Within ML-r2SCAN+rVV10 on a learned potential's paths, S diffusion via vacancies in CsErS2 (No. 194) (ion charge: -2, path: the easiest) is found to have a migration energy of 1.32 eV.
Sr diffusion via vacancies in Sr3HfZr2W3O18 (No. 194) (ion charge: 2, path: the easiest) was studied in ML-r2SCAN on a learned potential's paths, where its migration energy equals 2.04 eV.
Within ML-r2SCAN on a learned potential's paths, Ge migration by the vacancy mechanism in Ba2GeTe5 (Cm) (charge: 2, path: the easiest) is found to have a migration energy of 0.88 eV.
Diffusion of interstitial Co in Co3PFe2 (No. 123) (path: the easiest) was studied in ML-r2SCAN on a learned potential's paths, where its migration energy equals 0.48 eV.